Values estimated by a neural network (not calculations)

Compound & Functional & Interface dipole [eV] \\
\hline
film of I4/mmm barium peroxide (001) on F$\bar{4}$3m indium arsenide (110) & ML-r²SCAN+rVV10 & -0.67 \\
Im-3m Nb(100) on Amm2 BaTiO3(100), fit 2 & ML-r²SCAN+rVV10 & -0.65 \\
film of I4/mmm Ba$_3$In$_2$O$_6$(001) on P$\bar{4}$m2 CdZnTe$_2$(100) [zincblende (110)] & ML-r²SCAN+rVV10 & -1.82 \\
film of P4/mmm Sr$_2$Nb$_5$O$_9$(001) on F$\bar{4}$3m beryllium telluride (100), fit 2 & ML-r²SCAN+rVV10 & -2.12 \\